Rough figures, taken from calculations and perturbed at random

## 4H-SiC in P63mc, chlorine at a carbon site next to titanium substituting for silicon
approximate HSE06 results
+1/0 charge-state transition energy above the VBM: 2.8 eV

## θ-Al2O3, Mg_Al substitutional defect adjacent to Si occupying one Al site
approximate HSE06 results
transition level above valence band (0/-2): 6.15 eV

## cubic diamond (C), B_C-Mg_C pair
approximate HSE06 results
thermodynamic charge transition level (0/-1) from the valence band: 1.92 eV